Surrogate-model predictions

| Compound | Space group | Case | Theory | Result |
|---|---|---|---|---|
| monoclinic ZrO2 | P21/c | B occupying one Zr site immediately neighbouring Ca on the Zr sublattice | ML-HSE06 | neutral complex dissociation energy 1.45 eV |
| wurtzite GaN | - | Br_N-Be_i complex | ML-HSE06 | binding energy of the neutral pair 0.52 eV |
| cubic BN | - | one Fe atom in an interstitial position adjacent to Cu at an interstitial site | surrogate HSE06 | binding energy (positive if they attract) (Fermi level at mid-gap) -0.23 eV |
| zircon (ZrSiO4) | - | Be in place of one Zr atom next to F replacing an O atom | estimated HSE06 | charge-neutral pair binding energy 5.77 eV |
| β-Ga2O3 | - | Ti_Ga-Ga_i complex | surrogate HSE06 | binding energy (positive if they attract) (Ti_Ga(0) + Ga_i(+3) → Ti_Ga–Ga_i(+3)) 0.41 eV |
| monoclinic HfO2 | P21/c | nearest-neighbor pair of Se substituting for O and Sc in place of one Hf atom | ML-predicted HSE06 | pair binding energy for a Fermi level at the conduction band's bottom 0.26 eV |
| bixbyite In2O3 | - | Be substituting for In paired with one Sn atom in place of a host In atom at nearest-neighbour distance | ML-predicted HSE06 | binding energy for all-neutral constituents 1.89 eV |
| crystalline InGaZnO4, with Ga and Zn ordered in rows | - | interstitial H and Fe substituting for Ga side by side | estimated HSE06 | equilibrium binding energy at mid-gap 0.06 eV |
| zinc-blende SiGe | - | B_Ge-F_Si pair, an ordered alloy | surrogate HSE06 | complex binding energy for total charge 0 0.7 eV |
| MgO | Fm-3m | Ga_Mg substitution next to a Be atom at an interstitial site | ML-predicted HSE06 | energy lowering upon pairing, Ga_Mg(-1) + Be_i(0) → Ga_Mg–Be_i(-1) 0.94 eV |
| B4 ZnO | - | extra Be atom between lattice sites directly beside one Na atom in place of a host Zn atom | ML-estimated HSE06 | reaction energy gain for Na_Zn(-1) + Be_i(+2) → Na_Zn–Be_i(+1) 1.58 eV |
| diamond cubic Si | - | Be_Si-Ni_i complex | ML-HSE06 | fixed-charge binding energy (q = -2) 0.24 eV |